According to ML-r²SCAN+U, orthorhombic SeFeO₃ (#73) has an average electron effective mass of 5.1 mₑ.
At the ML-r2SCAN meta-GGA level, orthorhombic K₇NaMgF₁₀ (#28) shows an average electron effective mass of 0.59 mₑ.
According to ML-r2SCAN meta-GGA, orthorhombic LiCa₂TcN₄ (#31) has an average electron effective mass of 2.68 mₑ.
According to ML-r2SCAN meta-GGA, ScAgSe2 (P212121) has an average electron effective mass of 1.30 mₑ.
At the ML-r²SCAN+U level, orthorhombic BaHfV₇O₁₆ (#62) shows an average electron effective mass of 13.7 mₑ.
At the ML-r²SCAN+rVV10 level, Cs3RbAu2Sb2 (Pm) shows an average electron effective mass of 0.41 mₑ.
According to ML-r2SCAN meta-GGA, AgSrLaS3 (Pnma) has an average electron effective mass of 0.97 mₑ.
At the ML-r2SCAN meta-GGA level, monoclinic In₂WN₄ (#14) shows an average electron effective mass of 0.65 mₑ.
At the ML-r²SCAN+rVV10 level, orthorhombic Ba₃SeTe₂ (#71) shows an average electron effective mass of 0.39 mₑ.
According to ML-r2SCAN meta-GGA, triclinic Zn₃In₂O₆ (#1) has an average electron effective mass of 0.207 mₑ.
At the ML-r²SCAN+rVV10 level, monoclinic Sb₂AsPS₆ (#5) shows an average electron effective mass of 0.70 mₑ.
At the ML-r²SCAN+rVV10 level, BaLaSbSe (R3m) shows an average electron effective mass of 0.34 mₑ.
According to ML-r²SCAN+rVV10, monoclinic C₁₄H₁₄ClNO₂ (#9) has an average electron effective mass of 7.2 mₑ.
According to ML-r²SCAN+rVV10, orthorhombic Rb₆HfSe₁₁S₂ (#63) has an average electron effective mass of 0.85 mₑ.
According to ML-r²SCAN+U+rVV10, Li2FeF4 (P42/mnm) has an average electron effective mass of 3.7 mₑ.
At the ML-r²SCAN+U level, monoclinic Mn₄O₁₁ (#9) shows an average electron effective mass of 16.6 mₑ.